According to ML-r2SCAN meta-GGA, Cr4CuNi3S4O12 (P-1) has a hole mass of 4.5 m_e.

At the ML-r2SCAN meta-GGA level, LiNbO3 (R-3) (at 300 K) shows an isotopically pure lattice thermal conductivity of 2.95 W/(m K).

At the ML-r²SCAN+rVV10 level, CsHS3 (P21) (at 300 K) shows an isotopically pure lattice thermal conductivity of 0.62 W/(m K).

At the ML-r2SCAN meta-GGA level, ZnBeTe2 (I-42d) (temperature: 300) shows a mean lattice thermal conductivity with one isotope of each element at 300 K by the Boltzmann equation in r2SCAN of 18.4 W/(m K).

At the ML-r²SCAN and r²SCAN+rVV10 level, YBiSe3 (R3m) shows a static permittivity of 26.3.

At the ML-HSE06 hybrid DFT level, Lu3RhO6 (Ia-3) shows an energy of formation of -2.95 eV per atom.

At the ML-r²SCAN+rVV10 level, amorphous Ag0.62As0.38 (remark: a learned potential made the glass) shows a Young's modulus of 46.8 GPa.

According to ML-r2SCAN meta-GGA, amorphous Al0.32Si0.3B0.21Sr0.17O1.565 (remark: a learned potential made the glass) has a static dielectric constant of 6.53.

At the ML-r²SCAN+rVV10 with HSE06 band edges level, Ag(111) on BaO(001) (rock salt structure) shows an electron barrier of 2.05 eV.

According to ML-r2SCAN meta-GGA, amorphous Ta0.37Sr0.36La0.27O1.69 (remark: a learned potential made the glass) has a static dielectric constant of 17.2.

According to ML-HSE06 + SOC, the Ge0.59375Si0.40625/Ge interface (substrate: Ge(001)) (remark: this method failed a lab check) has a hole barrier from the first layer into the second of -0.24 eV.

At the ML-r2SCAN meta-GGA level, CdGa3SiP5 (C2221) shows a predicted band gap of 1.71 eV.

At the ML-HSE06 hybrid DFT level, CuAlAsTe (Pca21) shows a predicted band gap of 0.00 eV.

At the ML-r2SCAN meta-GGA level, Rb2SOF4 (C2221) shows a mean electron mass of 4.9 electron masses.

According to ML-r2SCAN meta-GGA, the amorphous SiO2/HfO2 interface modified by an oxide layer of 50 at.% Pb and 50 at.% Ta on a cation basis (remark: a learned potential made the glass; this method failed a lab check; the HfO2 is largely crystalline) has a threshold shift of -0.520 V.

According to ML-r2SCAN meta-GGA, La3AlSe6 (Cmc21) has a mean lattice thermal conductivity with one isotope of each element at 300 K by the Boltzmann equation in r2SCAN of 1.87 W/(m K).

According to ML-HSE06 hybrid DFT, CsBaInF6 (P21/c) has a predicted band gap of 7.39 eV.

According to ML-r²SCAN+rVV10, single-layer PbI2/Co (10-10) has a unrelaxed work of separation of 0.58 J/m².

According to ML-r2SCAN meta-GGA, SrCaTe6 (P4132) has a predicted band gap of 1.12 eV.

At the ML-r2SCAN meta-GGA level, the (001) surface of MnPt7As2 (I4/mmm) shows a work function of 5.21 eV.

According to ML-r²SCAN+rVV10, amorphous hafnium magnesium oxynitride (Mg/(Hf+Mg) = 0.43, N/(N+O) = 0.35) (remark: a learned potential made the glass) has a Young's modulus of 147 GPa.

At the ML-r2SCAN meta-GGA level, the (010) surface of B3TaO7 (Cmcm) shows an ionization potential of 7.78 eV.

At the ML-r2SCAN meta-GGA level, YAu on Ge(001) shows an interface energy of -0.14 J/m².

According to ML-r2SCAN meta-GGA, Pd3Au8 (C2/m) has a shear modulus of 33.3 GPa.